Estimates from a network trained on simulations (not calculations):

Mn5Rh4Au4Sn in P4/nmm, (001) surface | ML-RPBE | adsorption energy of CO by RPBE: -0.36 eV
Ce4Ni3Sb8 in P-4m2, (112) surface | ML-DFT-r2SCAN | adsorption energy of Cl by r2SCAN: -2.15 eV